# Machine-learning estimates for materials that may not exist (not simulated directly)

When an oxygen self-interstitial (O_i) in Pb2LuTaO6 (P2_1/c, #14) is calculated with ML-r2SCAN with HSE06 band edges (remark: further charges may be stable), the transition level above valence band (+1/0) is 0.57 eV.

We ran ML-HSE06 on fluorine replacing oxygen (F_O) in Na6Mo10O33 (P-1, #2) (remark: further charges may be stable) and found that its transition level above valence band (+1/0) is 3.18 eV.

We ran ML-HSE06 on a phosphorus vacancy (V_P) in Cs2Cd2AsP (P4mm, #99) (remark: further charges may be stable) and found that its transition level above valence band (+1/0) is 0.98 eV.

When N on O's site in V2O3(SO3)2 (P21/c) is calculated with ML-HSE06 (remark: further charges may be stable), the transition level above valence band (+1/0) is 0.65 eV.